Output of a DFT surrogate for real and hypothetical materials (not simulated directly).

We ran ML-DFT (r2SCAN) on Nb<sub>2</sub>MoZn<sub>6</sub> (space group I4/mmm) and found that its bare plasma frequency ω<sub>pl</sub> is 3.52 eV. We ran ML-DFT (r2SCAN) on LiMg2NiSbP5 (space group R3m) and found that its bare plasma frequency ω<sub>pl</sub> is 3.23 eV. When Np5ZrCu4 (space group P4/mmm) is calculated with ML-DFT (r2SCAN), the bare plasma frequency ω<sub>pl</sub> is 3.03 eV. When Mg<sub>6</sub>Ir<sub>5</sub> (space group Cmmm) is calculated with ML-DFT (r2SCAN), the bare plasma frequency ω<sub>pl</sub> is 4.95 eV.